crystal & space group & system & functional & surface energy [J/m²] \\
\hline
Sc17SnB36 & R-3m & (01-18) surface & ML-DFT (r2SCAN) & 2.59 \\
Cs3BO3 & P63/m & (10-10) surface & ML-DFT (r2SCAN) & 0.18 \\
Na$_{2}$Ti$_{5}$B$_{12}$ & R$\bar{3}$m & (11$\bar{2}$0)-oriented surface & ML-DFT-PBEsol & 2.46 \\
Ba2SnAs4 & I-42d & (310) surface & ML-DFT (r2SCAN) & 0.47 \\
RbCu$_{4}$S$_{3}$ & P4/mmm & (0 0 1)-oriented surface & ML-DFT (r2SCAN) & 0.36 \\
ordered K$_{0.25}$Rb$_{0.75}$YS$_{2}$ & P$\bar{1}$ & ($\bar{1}$ 1 1)-oriented surface & ML-DFT (r2SCAN) & 0.40 \\
ordered PtIn$_{0.75}$Ga$_{0.25}$ & P2$_{1}$/m & (1 0 0)-oriented surface & ML-DFT (r2SCAN) & 1.10 \\
Be2Te3 & I41md & (211) surface & ML-DFT (r2SCAN) & 0.31 \\